Surrogate-model predictions

1. trigonal CaZn$_{2}$P$_{2}$(10$\bar{1}$1) deposited on rhombohedral NaInS$_{2}$(10$\bar{1}$4): estimated r2SCAN+rVV10 W$_{sep}$ 0.8 J/m²